These calculated values have been blurred a little, so none is exact.

The entry for the Al-on-Si defect in atomic layer 2 (site 1, next to 4 Si atoms) of the Si/amorphous Zr0.50Si0.50 junction, sample 1 records the approximate r²SCAN (VASP, relaxed) segregation energy from the bulk as -0.98 eV.
If approximate r²SCAN is used for a complex of zirconium substituting for yttrium and fluorine substituting for oxygen (Zr(Y)–F(O)) in bixbyite Y2O3, the resulting transition level above valence band (+1/0) is 4.00 eV.
The predicted segregation energy (from the interior of Si) for interstitial Na at the Si0.75Ge0.25/Si(001) interface (incorporated dose: 1.69x10^14 at/cm2) (remark: the alloy is an ordered stand-in), using approximate r²SCAN, is -0.2 eV.
For scandium incorporated on aluminum, gallium or indium sites at the interface between In0.5Al0.5P and the In0.5Ga0.5P(001) substrate (incorporated dose: 1.55x10^14 at/cm2), the segregation energy (from the interior of In0.5Ga0.5P) expected from approximate r²SCAN is about 0.0 eV.
Evaluating the segregation energy (from the interior of GaAs) for Te in place of As or P at the interface of In0.5Ga0.5P on GaAs(001) (1.56×10¹⁴ per cm²) with approximate HSE06 gives 0.0 eV.
Property: binding energy (positive if they attract) (Ga_Sn(-1) + v_O(+2) → Ga_Sn–v_O(+1)); system: a complex of an oxygen vacancy defect and gallium substituting for tin (v(O)–Ga(Sn)) in cassiterite (SnO2); approximate HSE06 value: about 1.90 eV.
For S on N's site next to interstitial N in wurtzite AlN (P63mc) (remark: S_N–N_i(+4) has rearranged away from the named sites; S_N–N_i(+4) may not be converged), the approximate PBE0 binding energy (positive if they attract) (S_N(+1) + N_i(+3) → S_N–N_i(+4)) is -0.48 eV.
